Approximate values: calculated results with some random noise added.

At the approximate r²SCAN+rVV10 with HSE06 band edges level, the valence band discontinuity ΔEv (positive if higher in InBO3) for IrF3(10-14) [R-3c] covered by InBO3(10-14) [R-3c] is about -2.3 eV.
The approximate r²SCAN with HSE06 band edges data give the p-type SBH for the V2C/Ga2AsP(001) contact (remark: this method failed its lab check) as about 0.27 eV.
The table lists the approximate DFT-r2SCAN E_rel (lowest found at r = 3.11 Å, q = -2, zero at the nearest pair) for a pair made of a C-on-N substitution and a B-on-Si substitution (C_N–B_Si) in beta-silicon nitride (P63/m) as -0.2 eV.
The approximate DFT-HSE06 number for the association energy (neutral pair from neutral constituents, energy cost of separating the pair) of Ag on Zn's site next to Cl on O's site in wurtzite ZnO (P63mc) is 2.0 eV.
The approximate DFT-HSE06 prediction for the association energy (neutral pair from neutral constituents, energy cost of separating the pair) of Zn on Ga's site next to interstitial H in CuAu-I ordered InGaAs2 (P-4m2, an ordered alloy) is 1.14 eV.
With exchange and correlation described by approximate DFT-HSE06, the energy barrier for three-dimensional migration for migration of the Cl interstitial in bixbyite indium(III) oxide (Ia-3, q=+1) is 1.54 eV.
The short answer is that the approximate DFT-r2SCAN dopant energy at the interface relative to that in bulk Si0.25Ge0.75 for lead replacing germanium or silicon at the interface between the Ge layer and the Si0.25Ge0.75(001) substrate (sheet concentration of 1.59×10¹⁴ atoms/cm²) (remark: the alloy is an ordered stand-in) is -0.06 eV.
The approximate DFT-r2SCAN value of the rigid work of separation for CoTi in contact with amorphous SiO2 (remark: a learned potential made the glass) is 1.75 J m⁻².
The approximate r²SCAN with HSE06 band edges number for the p-type SBH of V3Rh on AlGaSb2(110) (remark: this method failed its lab check) is about 0.9 eV.
The energy barrier for three-dimensional migration that approximate DFT-r2SCAN assigns to migration of the As_Si–V_Si pair in fluorite-type nickel disilicide (Fm-3m) is 1.3 eV.
